Output of a DFT surrogate for known or invented materials (not simulated directly)

Task: estimate the ML-r2SCAN meta-GGA result for the (0001) facet of CaVO2 (calcium vanadium oxide) (space group #166).
Answer: ionisation energy 2.9 eV